Output of a DFT surrogate for known or invented materials

Ba(BF4)F in Pca21
functional: ML-r2SCAN+U
vibrational free energy (100 K): 66 meV/atom

CaO4S in I41/a
functional: ML-r2SCAN
vibrational free energy (100 K): 90 meV/atom

Nd2S5Sn in Pbam
functional: ML-r2SCAN
vibrational free energy (100 K): 31 meV/atom

BaNSiS4 in P21/m
functional: ML-r2SCAN+rVV10
vibrational free energy (100 K): 50 meV/atom

Ca2Sc2P2S5O5 in Immm
functional: ML-r2SCAN
vibrational free energy (100 K): 61 meV/atom

B2CdKPd4 in P-3m1
functional: ML-r2SCAN
vibrational free energy (100 K): 33 meV/atom

O7Pd2Sc2 in Fd-3m
functional: ML-r2SCAN
vibrational free energy (100 K): 73 meV/atom

Ca15O16Os in Cmmm
functional: ML-r2SCAN
vibrational free energy (100 K): 55 meV/atom

γ-MoNa2O4
functional: ML-r2SCAN
vibrational free energy (100 K): 58 meV/atom

Ca4Li4Nb4O19W in P21/m
functional: ML-r2SCAN
vibrational free energy (100 K): 66 meV/atom

Pr2Mn2O3S2 in I4/mmm
functional: ML-r2SCAN
vibrational free energy (100 K): 41 meV/atom

LaSe3Y in Cmcm
functional: ML-r2SCAN+rVV10
vibrational free energy (100 K): 18 meV/atom

CdO4Rh2 in Fd-3m
functional: ML-r2SCAN+U
vibrational free energy (100 K): 68 meV/atom

CaMnO6Te in P42nm
functional: ML-r2SCAN+U
vibrational free energy (100 K): 73 meV/atom

Co4PtRh5 in P-3m1
functional: ML-r2SCAN
vibrational free energy (100 K): 29 meV/atom

Ba4Ta2InMoO12 in Immm
functional: ML-r2SCAN+U
vibrational free energy (100 K): 52 meV/atom

InMg2O6Sb in R3
functional: ML-r2SCAN
vibrational free energy (100 K): 71 meV/atom

Ba4O13SnWZn5 in P3m1
functional: ML-r2SCAN
vibrational free energy (100 K): 48 meV/atom

LiBaAs in P4/nmm
functional: ML-r2SCAN
vibrational free energy (100 K): 24 meV/atom

As in I4/mmm
functional: ML-r2SCAN+rVV10
vibrational free energy (100 K): 19 meV/atom

AgCa2Pt2 in Immm
functional: ML-r2SCAN
vibrational free energy (100 K): 15 meV/atom

Ag6EuF12 in R-3
functional: ML-r2SCAN
vibrational free energy (100 K): 26 meV/atom

Co2F8MnSr in Cmmm
functional: ML-r2SCAN+U
vibrational free energy (100 K): 41 meV/atom

Li7O12Ti5 in P1
functional: ML-r2SCAN+U
vibrational free energy (100 K): 71 meV/atom

Mn3RuTa2 in P1
functional: ML-r2SCAN
vibrational free energy (100 K): 31 meV/atom

AlCoBa2 in Cmcm
functional: ML-r2SCAN
vibrational free energy (100 K): 12 meV/atom

InO7P2Rb in P21/c
functional: ML-r2SCAN
vibrational free energy (100 K): 84 meV/atom

GaRu3W2 in P4/mmm
functional: ML-r2SCAN
vibrational free energy (100 K): 27 meV/atom

Mn6O24Pu3U2W in Cmmm
functional: ML-r2SCAN+U
vibrational free energy (100 K): 61 meV/atom

CdMg2S9Zr3 in Pna21
functional: ML-r2SCAN
vibrational free energy (100 K): 36 meV/atom

NiICrO4 in P4122
functional: ML-r2SCAN+U
vibrational free energy (100 K): 63 meV/atom

Al24Ba3Mn4Mo8 in Pmn21
functional: ML-r2SCAN
vibrational free energy (100 K): 40 meV/atom